Values estimated by a neural network (not first-principles results).

According to ML-r2SCAN+rVV10, amorphous silicon boron calcium oxynitride (Si0.76B0.12Ca0.12O0.39N0.954) (remark: a learned potential made the glass) has a mean bond length of 1.832 Å.

According to ML-r2SCAN meta-GGA, Ga4Pt9Ru2Y8 [P-1, #2] has an elastic constant (C13) of 96 GPa.

According to ML-r2SCAN meta-GGA, CrIrVW [F-43m, #216] has an interband ε2 (1.5 eV) of 43.6.

According to ML-r2SCAN meta-GGA, AlCr2Cu6 [P6/mmm, #191] has a mean interband ε2 from 800 to 2500 nm of 42.0.

According to ML-r2SCAN + spin-orbit coupling, BeBr4CsNa [P21/m, #11] has a valence spin splitting coefficient α of 0.0000 eV Å.

According to ML-r2SCAN+rVV10, cubic Ca3SnO(110) deposited on hexagonal tungsten carbide (10-10) has a shortest distance across of 2.50 Å.

According to ML-r2SCAN+rVV10, ordered Rb1.5Li0.5USe3 [C2/m, #12] has a transverse sound speed of 1.80 km/s.

According to ML-r2SCAN meta-GGA, OSi4Sr9 [I4/m, #87] has an electron mass (in the ab plane) of 0.34 m_e.

According to ML-r2SCAN+rVV10, La5Sb2PN [Pmm2] has a states at the Fermi level of 0.626 per eV per atom.

According to ML-r2SCAN+rVV10, orthorhombic disilicon dinitride oxide (100) deposited on hexagonal tungsten diselenide (0001) has a shortest distance across of 2.90 Å.

At the ML-r2SCAN + spin-orbit coupling level, Cu3FrOS [P3m1, #156] shows a valence spin splitting of 0.00 meV.

At the ML-r2SCAN+D4 level, Cu2Se4Ti [P-3m1, #164] shows a net moment of 0.000 μB per atom.

At the ML-r2SCAN+rVV10 level, As2O6SnTl2 [P-3, #147] shows a widest phonon gap of 150 cm-1.

At the ML-r2SCAN meta-GGA level, the (1 0 0) face of GeIrTa [Pnma, #62] shows a tensile surface stress averaged over directions of -1.17 N/m.

According to ML-r2SCAN meta-GGA, IrSi3Zr2 [P6/mmm, #191] has a colour CIELAB (L*) of 77.4.

At the ML-r2SCAN meta-GGA level, Ga2La3Zn4 [C2/m, #12] shows a transverse sound speed of 2.29 km/s.